# ML estimates for possibly hypothetical materials (not calculations)

an ML model of a dielectric-dependent hybrid+SOC run on NaTaO3/KNbO3 on CaZrO3(001) (remark: this method failed a lab check) finished: hole barrier from the first layer into the second = -0.21 eV
an ML model of a dielectric-dependent hybrid+SOC run on junction between β-Al₀.₂₅In₀.₅Ga₁.₂₅O₃ and β-In₀.₅Al₀.₅GaO₃ on a (2̄01) β-In₀.₅Ga₁.₅O₃ substrate (remark: this method failed a lab check) finished: hole barrier from the first layer into the second = -0.04 eV
an ML model of a dielectric-dependent hybrid+SOC run on junction between SrGe₀.₇₅Zr₀.₂₅O₃ and K₀.₅Na₀.₅Ta₀.₂₅Nb₀.₇₅O₃ on a (001) Y₀.₅Bi₀.₅GaO₃ substrate (remark: this method failed a lab check) finished: hole barrier from the first layer into the second = 0.00 eV
an ML model of a dielectric-dependent hybrid+SOC run on junction between PbHf₀.₅Zr₀.₅O₃ and BiInO₃ on a (001) KNb₀.₅Sb₀.₅O₃ substrate (remark: this method failed a lab check) finished: hole barrier from the first layer into the second = 0.01 eV
an ML model of a dielectric-dependent hybrid+SOC run on junction between NaSb₀.₅Ta₀.₅O₃ and Sr₀.₅Ba₀.₅ZrO₃ on a (001) BaSnO₃ substrate (remark: this method failed a lab check) finished: hole barrier from the first layer into the second = 0.15 eV
an ML model of a dielectric-dependent hybrid+SOC run on junction between SrHfO₃ and Y₀.₅Bi₀.₅Al₀.₂₅Sc₀.₇₅O₃ on a (001) PrScO₃ substrate (remark: this method failed a lab check) finished: hole barrier from the first layer into the second = -1.40 eV
an ML model of a dielectric-dependent hybrid+SOC run on junction between β-Al₁.₂₅In₀.₅Ga₀.₂₅O₃ and β-Ga₁.₇₅In₀.₂₅O₃ on a (001) β-Al₀.₇₅Ga₁.₂₅O₃ substrate (remark: this method failed a lab check) finished: hole barrier from the first layer into the second = -0.10 eV
an ML model of a dielectric-dependent hybrid+SOC run on junction between SrSnO₃ and BiSc₀.₇₅Al₀.₂₅O₃ on a (001) LSAT substrate (remark: this method failed a lab check) finished: hole barrier from the first layer into the second = -1.70 eV